| Compound | Symmetry | Case | Theory | Remark | Result |
|---|---|---|---|---|---|
| SnSiS<sub>3</sub> | P2<sub>1</sub>/c | - | ML-r2SCAN+rVV10 | - | K<sub>0</sub> 22.0 GPa |
| amorphous S<sub>63</sub>As<sub>20</sub>Ge<sub>9</sub>Si<sub>8</sub> | - | - | an ML model of a learned potential | - | mass per unit volume 2.46 g cm⁻³ |
| Mg<sub>8</sub>Al<sub>4</sub>Sb<sub>4</sub>Te<sub>7</sub>O | Cc | (010) facet | ML-r2SCAN+rVV10 | - | surface formation energy 0.56 J m⁻² |
| Li<sub>4</sub>Cr<sub>3</sub>Ti<sub>3</sub>V<sub>2</sub>O<sub>16</sub> | P1 | - | ML-HSE | - | ion-clamped dielectric constant 4.65 |
| Zr<sub>6</sub>RhGe<sub>2</sub> | P-62m | - | ML-r²SCAN | - | estimated band gap E<sub>g</sub> 0.00 eV |
| Sc<sub>4</sub>YN<sub>5</sub> | Immm | neutral N monovacancy (VN), under nitrogen-rich conditions | ML-r²SCAN | - | E<sub>form</sub> 2.61 eV |
| La<sub>3</sub>NTeAu | P2<sub>1</sub>/m | - | ML-r2SCAN+rVV10 | - | shear modulus G 22.5 GPa |
| amorphous SiO<sub>2</sub>-ZrO<sub>2</sub>-ZnO (molar ratio 59:23:18) | - | - | ML-r2SCAN with HSE06's shift | a learned potential made the glass; this method failed a lab check | estimated Tauc-plot optical bandgap 5.72 eV |